# Surrogate-model predictions for possibly hypothetical materials

With ML-r2SCAN+rVV10 with HSE06 band edges, we obtain for a film of CuZn(110) on Li₂O(110) an n-type Schottky barrier height of 3.58 eV.

Calculations on a film of Fe(110) on KCl(001) with ML-r2SCAN+rVV10 with HSE06 band edges yield an n-type Schottky barrier height of 2.33 eV.

With ML-r2SCAN+rVV10 with HSE06 band edges, we obtain for a film of TiN(001) on Bi₂O₃(010) an n-type Schottky barrier height of 0.55 eV.

Calculations on a film of Al(111) on SnO(001) with ML-r2SCAN+rVV10 with HSE06 band edges yield an n-type Schottky barrier height of -0.28 eV.

Calculations on Pb(001) on Sr-ended SrHfO3(010) (orthorhombic perovskite structure) with ML-r2SCAN+rVV10 with HSE06 band edges yield an n-type Schottky barrier height of 2.82 eV.

Calculations on a film of Ce(001) on α-cristobalite-structured SiO₂(101) with ML-r2SCAN+rVV10 with HSE06 band edges yield an n-type Schottky barrier height of 2.36 eV.

Calculations on a film of Sn(100) on LiF(110) with ML-r2SCAN+rVV10 with HSE06 band edges yield an n-type Schottky barrier height of 6.11 eV.

Calculations on a film of TiAl(101) on NaTaO₃(001) with ML-r2SCAN+rVV10 with HSE06 band edges yield an n-type Schottky barrier height of -0.04 eV.

Calculations on TiN(001) on WO3(010) (monoclinic tungsten trioxide structure) with ML-r2SCAN+rVV10 with HSE06 band edges yield an n-type Schottky barrier height of -0.10 eV.

Calculations on a film of Nb(110) on NaF(110) with ML-r2SCAN+rVV10 with HSE06 band edges yield an n-type Schottky barrier height of 2.00 eV.

Calculations on a film of Mg(0001) on MgTiO₃(0001) with ML-r2SCAN+rVV10 with HSE06 band edges yield an n-type Schottky barrier height of 0.60 eV.

With ML-r2SCAN+rVV10 with HSE06 band edges, we obtain for a film of CuPd(110) on corundum-structured Al₂O₃(011̄2) an n-type Schottky barrier height of 4.45 eV.

With ML-r2SCAN+rVV10 with HSE06 band edges, we obtain for TiAl(101) on MgTiO3(10−14) (ilmenite structure) an n-type Schottky barrier height of 0.79 eV.

Calculations on Al3Sc(111) on Ta3N5(110) (pseudobrookite structure) with ML-r2SCAN+rVV10 with HSE06 band edges yield an n-type Schottky barrier height of 0.24 eV.

With ML-r2SCAN+rVV10 with HSE06 band edges, we obtain for Re(0001) on YPO4(100) (zircon structure) an n-type Schottky barrier height of 3.59 eV.

With ML-r2SCAN+rVV10 with HSE06 band edges, we obtain for a film of Mo(110) on NaF(001) an n-type Schottky barrier height of 3.29 eV.

Calculations on a film of Cu₃Au(111) on CaTiO₃(001) with ML-r2SCAN+rVV10 with HSE06 band edges yield an n-type Schottky barrier height of 0.36 eV.

With ML-r2SCAN+rVV10 with HSE06 band edges, we obtain for a film of Ir(111) on LiYF₄(112) an n-type Schottky barrier height of 4.90 eV.

Calculations on a film of Ca(001) on SrF₂(110) with ML-r2SCAN+rVV10 with HSE06 band edges yield an n-type Schottky barrier height of 1.36 eV.

Calculations on a film of Ce(001) on LaAlO₃(101̄4) with ML-r2SCAN+rVV10 with HSE06 band edges yield an n-type Schottky barrier height of 0.83 eV.

Calculations on a film of Cu₃Au(111) on MgWO₄(1̄11) with ML-r2SCAN+rVV10 with HSE06 band edges yield an n-type Schottky barrier height of 0.84 eV.

Calculations on a film of Al(001) on TeO₂(101) with ML-r2SCAN+rVV10 with HSE06 band edges yield an n-type Schottky barrier height of 1.50 eV.

Calculations on a film of Pt(001) on LiNbO₃(112̄0) with ML-r2SCAN+rVV10 with HSE06 band edges yield an n-type Schottky barrier height of 1.50 eV.

Calculations on a film of Pb(111) on LaAlO₃(112̄0) with ML-r2SCAN+rVV10 with HSE06 band edges yield an n-type Schottky barrier height of 1.41 eV.